A machine-learned model estimated all of the following values to approximate the stated functional; they are not calculations or measurements. Some random noise has been added.

For Sr-terminated SrVO3(001) covered first with C at 11.0 atoms per nm² and then with CuPd(110) (remark: not checked against measurements), surrogate DFT-r2SCAN gives the relaxed separation energy per unit area as 1.2 J m⁻².
In surrogate DFT-r2SCAN, the relaxed work of separation (cost per unit area of detaching the film, with the impurity on the more favourable face) associated with the La(111)/HfC(001) interface after the addition of C at a dose of 1.3e15 cm^-2 (remark: not checked against measurements) is about 0.9 J m⁻².
Evaluating the relaxed work of adhesion for Mo-terminated Mo3Si(110) coated with Hf(0001), with Cl at a coverage of 0.91 ML at the boundary (remark: not checked against measurements) with surrogate DFT-r2SCAN gives 0.21 J m⁻².
The predicted work of separation after relaxation for the Ag(111)-on-rock salt-structured TaN(001) interface carrying N at 12.3 atoms per nm² (remark: not checked against measurements), using surrogate DFT-r2SCAN, is 0.7 J m⁻².
System: RuO2(110) covered first with Mn at 3.8 atoms per nm² and then with Pd(111) (remark: this method has passed no lab check, and failed one on pairs that react); functional: surrogate r2SCAN+rVV10; interfacial work of separation: about 2.0 J m⁻².
With exchange and correlation described by surrogate r2SCAN+rVV10, the impurity-modified work of separation for Rh(111) on Li3PO4(110) with 2.6e14 atoms/cm² of H between them (remark: this method failed a lab check: a work of adhesion's change between two substrates) is 0.5 J m⁻².
The surrogate DFT-r2SCAN value of the impurity-modified work of separation for the Al3Sc(111)/B-terminated HfB2(0001) interface after the addition of 4.5e14 atoms/cm² of C (remark: not checked against measurements) is 2.8 J m⁻².
The surrogate r2SCAN+rVV10 prediction for the separation energy per unit area (after relaxation, impurity kept on the side that minimizes the energy) of Cu(111) on LaScO3(100) with 10.2 atoms of Si per square nanometre between them (remark: this method failed a lab check: a work of adhesion's change between two substrates) is about 1.48 J m⁻².
Going by surrogate r2SCAN+rVV10, the separation energy per unit area (after relaxation, impurity kept on the side that minimizes the energy) for a layer of Cu(111) on a substrate of Mo2N(001) with F impurities at 3.7e14 cm⁻² sandwiched between them (remark: this method has passed no lab check, and failed one on pairs that react) should be about 1.6 J m⁻².
What does surrogate DFT-r2SCAN give for the film-substrate work of separation (including relaxation, with the impurity remaining on the surface where it is more stable) of TiAl(101) in contact with NiGe(111) across an interface containing 9.8 atoms of P per square nanometre (remark: not checked against measurements)? 1.07 J m⁻².
With surrogate DFT-r2SCAN, the relaxed work of adhesion for a film of Pt(111) on Pt-terminated PtCoO2(0001) with 4.2 F atoms per square nanometre at the interface (remark: not checked against measurements) is 2.16 J m⁻².
For a system consisting of a film of Co(0001) on N-terminated MoN(11-20) with B at 4.5 atoms per nm² at the interface (remark: not checked against measurements), the surrogate DFT-r2SCAN relaxed separation work (lower of the values for leaving the impurity on the film or on the substrate) is 3.2 J m⁻².
If you need the work of separation (relaxed separated slabs minus the joined interface, per unit area, with the impurity on its preferred side) for the Rh(111)/ZnO(10-10) junction incorporating B at 13.9 atoms per nm² (remark: not checked against measurements), surrogate DFT-r2SCAN gives 2.3 J m⁻².
In the case of the Ni(001)/Mg-terminated KMgF3(001) junction incorporating a sheet density of 6.4e14 B atoms per cm² (remark: not checked against measurements), the work of separation after relaxation from surrogate DFT-r2SCAN is 0.55 J m⁻².
